# A fitted model's guesses for materials that may not exist (not first-principles results)

We ran ML-HSEsol on tetragonal CaZn₃Se₄ (I4̄2m, no. 121) and found that its ε_∞ is 5.44.
When trigonal SrCu₂S₂ (P3̄m1, no. 164) is calculated with ML-r²SCAN+rVV10 (remark: without LO-TO splitting), the ω_max(Γ) is 284 cm^-1.
We ran ML-HSE06 + spin-orbit coupling on the AlAsP (P content 68.75%)/In₀.₆₂₅Al₀.₁₈₇₅Ga₀.₁₈₇₅P interface, (001) orientation, at the in-plane lattice constant of GaAs (remark: this method failed a lab check) and found that its ΔE_c (second layer relative to the first layer) is 0.37 eV.
We ran ML-r²SCAN on the (10-2) surface of TaZnF5 (C2/c) and found that its surface energy σ is 0.22 J m-2.